crystal & symmetry & theory & cohesive energy including spin-orbit coupling [eV/atom] \\
\hline
BaAc2Mg3Nb2O12 & Cm & ML-r2SCAN & 6.31 \\
Rh2SiSe5 & Pbam, orthorhombic & ML-r2SCAN+rVV10 & 4.18 \\
Ni5Zn4Ga & P4/mmm, tetragonal & ML-r2SCAN & 3.45 \\
Pb4W3 & P6/mmm, hexagonal & ML-r2SCAN & 4.06 \\
Y2CuIrSb & Imm2, orthorhombic & ML-r2SCAN & 5.03 \\
La2Ir3Sr & P6_3/mmc, hexagonal & ML-r2SCAN & 5.40 \\
BeSi7N10 & Pc, monoclinic & ML-r2SCAN & 6.01 \\
Zn2Au4F15 & C2/m & ML-r2SCAN & 2.96 \\
La4Pd3In & Pmm2, orthorhombic & ML-r2SCAN & 4.53 \\
Mg2LaTaO6 & Fm-3m & ML-r2SCAN & 6.43 \\
Pb3Ga3Ge2SbO14 & P-1 & ML-r2SCAN & 4.46 \\
Ba4SbAsBr2 & P2/m & ML-r2SCAN+rVV10 & 4.00 \\
Na6IBr5 & C2/m, monoclinic & ML-r2SCAN+rVV10 & 2.96 \\
CoHf2Zr7 & Immm, orthorhombic & ML-r2SCAN & 5.64 \\
Nb14RhSn & Cmmm, orthorhombic & ML-r2SCAN & 6.18 \\
SrBi2O4 & I4_1, tetragonal & ML-r2SCAN & 3.99 \\
Ta4CuRu3 & P4/mmm, tetragonal & ML-r2SCAN & 6.83 \\
EuPtSn3 & I4mm, tetragonal & ML-r2SCAN & 3.93 \\
SrNb3Se6 & P6_3/mcm, hexagonal & ML-r2SCAN+rVV10 & 5.09 \\
Hf3CuZn3Si2 & P-62m & ML-r2SCAN & 4.43 \\
MnAu4Zr & R-3m, rhombohedral & ML-r2SCAN & 4.32 \\
Ti2MnSbPt2Ga2 & P-4m2, tetragonal & ML-r2SCAN & 4.51 \\
GeCuBi2 & P-3m1, trigonal & ML-r2SCAN & 2.61 \\
Ba7Cu4O & C2/m, monoclinic & ML-r2SCAN & 3.10 \\